Estimates, from a fitted model

Columns: ML-estimated band-gap energy [electronvolts]; ML-estimated thermal conductivity [W/(m K)]; ML-estimated energy of formation [eV/atom]; ML-estimated volume per atom [Å³ per atom]
ReSrH9 = 3.7 2.23 -0.22 9.66
BaAl2Se4 = 4.2 1.41 -1.6 28.5
CaMg1.52Zn0.48N2 = 2.8 5.0 -0.9 13.20
Cd0.86Be0.14Te = 1.8 1.67 -0.49 31.7
CsSnCl2.43Br0.57 = 2.5 0.63 -1.6 34.9
As0.15P0.85 = 0.20 12.2 -0.03 19.90
Cs2AgBi0.2Sb0.8Br6 = 2.1 0.358 -1.2 35.8
Ge2Sc2S5 = 1.6 1.90 -1.3 21.2